- Sn2MnCa2O8 (space group #12): ML-r2SCAN+U Debye temperature θ_D from the average phonon frequency 705 K
- TlPdF6 (space group #14): ML-r2SCAN+rVV10 Debye temperature θ_D from the average phonon frequency 497 K
- NpNiPbO6 (space group #62): ML-r2SCAN+U Debye temperature θ_D from the average phonon frequency 607 K
- CaMnTe2 (space group P-4m2): ML-r2SCAN+rVV10 Debye temperature θ_D from the average phonon frequency 237 K
- UO2Cl (space group #63): ML-r²SCAN Debye temperature θ_D from the average phonon frequency 514 K
- CdK2Br2F2 (space group #139): ML-r2SCAN+rVV10 Debye temperature θ_D from the average phonon frequency 277 K
- TaPrO4 (space group #15): ML-r²SCAN Debye temperature θ_D from the average phonon frequency 671 K
- ordered Sr0.25Ca0.5Ba0.25Se (space group #10): ML-r2SCAN+rVV10 Debye temperature θ_D from the average phonon frequency 246 K
- Pt2CuAlCs2Se7 (space group #20): ML-r2SCAN+rVV10 Debye temperature θ_D from the average phonon frequency 281 K
- GaCu16B15S32 (space group #81): ML-r²SCAN Debye temperature θ_D from the average phonon frequency 644 K
- Sr3BRhO6 (space group #167): ML-r²SCAN Debye temperature θ_D from the average phonon frequency 732 K
- V5Rb3O14 (space group #157): ML-r²SCAN Debye temperature θ_D from the average phonon frequency 699 K